# A fitted model's guesses for materials that may not exist (not first-principles results)

formula	functional	free energy of segregation to grain boundaries [eV]
solid solution of aluminum in ruthenium at a temperature of 650 K	ML-r2SCAN meta-GGA	-0.36
solid solution of lithium in copper at a temperature of 900 K	ML-r2SCAN meta-GGA	-0.23
Tl in Co at 900 K	ML-r2SCAN meta-GGA	-0.90
solid solution of silicon in palladium at a temperature of 800 K	ML-r2SCAN meta-GGA	-0.92